Estimates, from a fitted model

compound | ML-estimated C11 [GPa]
RbFeBr₃ (rubidium iron bromide): 28.4
GaSe0.9Te0.1: 92
CeMnPd₄ intermetallic (F4̄3m, cubic): 175
Li5Zr6FeO16: 233
SrKF₃ (strontium potassium fluoride): 89